These calculated values have been blurred a little, so none is exact

approximate HSE06 run on rhombohedral lanthanum aluminate (space group R3̄c), calcium substitutional on lanthanum paired with a magnesium substitutional on aluminum (Ca_La–Mg_Al) (remark: the host may rearrange around Ca_La–Mg_Al(+2); the host may rearrange around Ca_La–Mg_Al(+1)) finished: charge-state transition level (+2/+1) under the CBM = 5.41 eV
approximate HSE06 run on bixbyite indium oxide (space group Ia3̄), hafnium substitutional on indium paired with a magnesium substitutional on indium (Hf_In–Mg_In) finished: charge-state transition level (+1/0) under the CBM = 1.63 eV